Machine-learning estimates, not calculations

## α-Al2O3 [R-3c], Al monovacancy immediately neighbouring one O atom in an interstitial position
estimated HSE06 results
remark: shallow levels aren't counted
ε(0/-1) − E_V: 1.45 eV

## HfO2 [Pca21], As on Hf's site next to Ca on Hf's site
ML-estimated HSE06 results
remark: shallow levels aren't counted
energy of the -3/-5 transition above the valence band top: 5.16 eV